Estimates, from a fitted model

# ML-estimated highest zone-center phonon frequency [cm-1]; ML-estimated shear modulus [GPa]; ML-estimated total thermal conductivity [W/(m K)]; ML-estimated bulk modulus [GPa]; ML-estimated mean atomic volume [Å³]
Ca2ScFeO5 is 724 59 5.8 131 12.7
ErPdO<sub>3</sub> is 625 72 4.64 178 11.8
Ge<sub>2</sub>Hg<sub>6</sub>O<sub>7</sub> is 718 20.7 1.36 58 17.1
PrSb2O (P4/nmm) is 367 28.0 9.6 66 24
LiBr<sub>0.83</sub>Cl<sub>0.17</sub> is 208 16.8 1.29 27.6 20
Na<sub>2</sub>O<sub>3</sub> is 905 19.0 3.00 36.0 12.9